None of the values below was calculated or measured; each is a machine-learned estimate of what the named method would yield. Some random noise has been added.

In this work, the work of separation (relaxed, with the impurity staying on whichever surface gives the lower energy) for a film of Al (111) on TaB (101) with oxygen at an areal density of 9.3 nm^-2 at the interface (remark: this method has passed no lab check, and failed one on pairs that react) at the estimated r2SCAN+rVV10 level is 1.60 J/m2.
Within the estimated HSE06 approximation, the binding energy (positive if they attract) (between neutral defects) for the Ni_La-Va_Al complex in rhombohedral perovskite LaAlO3 takes the value -0.1 eV.
The predicted segregation energy (minimum dopant energy over interface sites minus its energy within the semiconductor) for an interface between NiB and Si (001) containing an extra tungsten atom between lattice sites (remark: an idealized interface), using estimated r²SCAN, is -2.1 eV.
For Ir (001) on Pd₂Si (0001) with 11.1 zirconium atoms per square nanometre where the two meet (remark: not checked against measurements), estimated r²SCAN gives the impurity-modified work of separation as 3.35 J/m2.
Q: What is the estimated HSE06 pairing energy for neutral defects (positive if bound) for a Li–Mn defect pair (Li_i–Mn_i) in diamond cubic Si (Fd-3m, cubic)? A: about 0.6 eV.
The table lists the estimated r²SCAN segregation energy (final minus initial energy as the dopant leaves the semiconductor interior for the best interface site) for the N_i defect where Y₅Si₃ meets Ge (001) (remark: an idealized interface) as -4.67 eV.
Entry for ZrGa₂ on Ge (001) with the Ta_i defect at the interface (remark: an idealized interface): estimated r²SCAN dopant segregation energy (positive if the dopant prefers the semiconductor interior to every interface site) = about -3.4 eV.
For a complex of carbon at an interstitial site and phosphorus replacing copper in cuprite Cu2O, we find the estimated HSE06 binding energy for neutral pair from neutral constituents (energy released on pairing) to be about 1.6 eV.
Q: What is the estimated r²SCAN interface segregation energy for an interstitial boron atom at the buried interface of Co-covered Si (001) (remark: an idealized interface)? A: -3.76 eV.
Turning to Mg on Al's site next to Ta on Al's site in wurtzite AlN (P63mc), the estimated HSE06 E_b for neutral pair from neutral constituents (positive if bound) amounts to 4.6 eV.
Our estimated r2SCAN+rVV10 estimate of the film-substrate work of separation (including relaxation, with the impurity remaining on the surface where it is more stable) for In (101) deposited over fluorine at 3.1 atoms per nm² on RuO₂ (110) (remark: this method has passed no lab check, and failed one on pairs that react) is 1.9 J/m2.
At the estimated r²SCAN level, the work of separation (relaxed, with the impurity staying on whichever surface gives the lower energy) for the Ag (001)/WO₂ (111) stack with hydrogen at 0.38 monolayer coverage between the layers (remark: not checked against measurements) is about 0.6 J/m2.
